Machine-learning estimates, not calculations

CoSi2(111)/SrCl2(111) interface
functional: ML-estimated r2SCAN+rVV10
remark: this method failed a lab check: work of separation
work of separation: 0.31 J/m²

La(001)/LiCl(110) interface
functional: ML-estimated r2SCAN+rVV10
remark: this method failed a lab check: a work of adhesion's change between two substrates
work of separation: 0.46 J/m²

Tb(10-10)/BaS(100) interface
functional: ML-estimated r2SCAN+rVV10
remark: this method failed a lab check: work of separation
work of separation: 0.73 J/m²

P63/mmc AuSn(10-11) on Pnma SrCaGe(001)
functional: ML-estimated r2SCAN+rVV10
remark: this method failed a lab check: work of separation
work of separation: 1.64 J/m²

AlNbO4(001)/cubic GeTe(111) interface
functional: ML-estimated r2SCAN+rVV10
work of separation: 0.35 J/m²

Pd2Si(10-10)/Re(0001) interface
functional: ML-estimated r2SCAN+rVV10
work of separation: 3.91 J/m²

PrMg2(111)/DyH2(111) interface
functional: ML-estimated r2SCAN+rVV10
work of separation: 1.35 J/m²

V2AlC(0001)/NbIr(100) interface
functional: ML-estimated r2SCAN+rVV10
work of separation: 5.64 J/m²

Ta2N(0001)/Ni3N(0001) interface
functional: ML-estimated r2SCAN+rVV10
work of separation: 6.15 J/m²

Ga(111)/TiS2(0001) interface
functional: ML-estimated r2SCAN+rVV10
remark: this method failed a lab check: work of separation
work of separation: 0.95 J/m²

TiAl3(001)/LaBi(100) interface
functional: ML-estimated r2SCAN+rVV10
work of separation: 1.56 J/m²

Pb(111)/Si-terminated La2SiO5(010) interface
functional: ML-estimated r2SCAN+rVV10
remark: this method failed a lab check: a work of adhesion's change between two substrates
work of separation: 0.44 J/m²

Li2Se(111)/YOF(0001) interface
functional: ML-estimated r2SCAN+rVV10
work of separation: 0.31 J/m²

P42/n Zr3Si(110) on I41/a CaWO4(001)
functional: ML-estimated r2SCAN+rVV10
remark: this method failed a lab check: work of separation
work of separation: 2.1 J/m²

Ra(110)/trigonal Pr2O3(01-11) interface
functional: ML-estimated r2SCAN+rVV10
remark: this method failed a lab check: work of separation
work of separation: 0.7 J/m²

TaB(001)/Zr3Al3C5(0001) interface
functional: ML-estimated r2SCAN+rVV10
work of separation: 3.26 J/m²

hexagonal NbN(10-11)/PrB6(111) interface
functional: ML-estimated r2SCAN+rVV10
work of separation: 2.72 J/m²

RuAl(110)/WO3(010) interface
functional: ML-estimated r2SCAN+rVV10
remark: this method failed a lab check: a work of adhesion's change between two substrates
work of separation: 1.17 J/m²

Pd(001)/V2O5(001) interface
functional: ML-estimated r2SCAN+rVV10
remark: this method failed a lab check: a work of adhesion's change between two substrates
work of separation: 0.98 J/m²

Sr3SnO(100)/Ti2AlC(0001) interface
functional: ML-estimated r2SCAN+rVV10
work of separation: 2.11 J/m²

V3Si(111)/ScPd3(111) interface
functional: ML-estimated r2SCAN+rVV10
work of separation: 3.58 J/m²

P42/mnm CrO2(110) on I222 Ag2BaSnS4(010)
functional: ML-estimated r2SCAN+rVV10
remark: this method failed a lab check: work of separation
work of separation: 0.68 J/m²

Na2O(110)/cubic CdSe(110) interface
functional: ML-estimated r2SCAN+rVV10
work of separation: 0.61 J/m²

Ti5Al2C3(0001)/Al(110) interface
functional: ML-estimated r2SCAN+rVV10
work of separation: 3.52 J/m²

CuAl2(110)/PbSe(111) interface
functional: ML-estimated r2SCAN+rVV10
remark: this method failed a lab check: work of separation
work of separation: 0.81 J/m²

Ca(110)/LaMg3(110) interface
functional: ML-estimated r2SCAN+rVV10
work of separation: 1.31 J/m²

Pd4S(100)/TiO2(101) (I4_1/amd) interface
functional: ML-estimated r2SCAN+rVV10
remark: this method failed a lab check: work of separation
work of separation: 1.07 J/m²

Pd7Se4(100)/PtSb(10-10) interface
functional: ML-estimated r2SCAN+rVV10
work of separation: 1.7 J/m²

Ba3In2O6(001)/tetragonal PbTiO3(210) interface
functional: ML-estimated r2SCAN+rVV10
work of separation: 1.55 J/m²

Ni2Si(001)/W5Si3(101) interface
functional: ML-estimated r2SCAN+rVV10
work of separation: 4.34 J/m²

CaSO4(100)/CrI3(0001) interface
functional: ML-estimated r2SCAN+rVV10
work of separation: 0.21 J/m²

Fe(110)/Mn2Au(001) interface
functional: ML-estimated r2SCAN+rVV10
work of separation: 4.13 J/m²